Estimates, from a fitted model

For each compound: ML-estimated zero-frequency dielectric constant; ML-estimated shear modulus [GPa]
AsCrO3: 11 54
LiCoB2F9: 4.6 19.5
Pb0.71Mg0.29TiO3: 77 48.0
Na2SiS2(SH)2·4H2O: 5.3 9.0
KTa0.8Nb0.2O3: 370 99
Mg4Cd3Sn5O17: 11 69
NbOsAlO6: 23 103
Sr3Al3Si2SbO14: 11 53
CdV0.87W0.13O3: 46 62
Tl0.86Ag0.14I: 18 7.8
TiV2O7: 23 37.1
La2NiSnS6: 22 33.2
LaH3Zr3O6: 21 64
Ta0.57Hf0.43N0.5O1.5: 34 116
Ba0.24Cd0.76TiO3: 170 77
Sr2TbNbY0.009Ce0.009O6.04: 29 72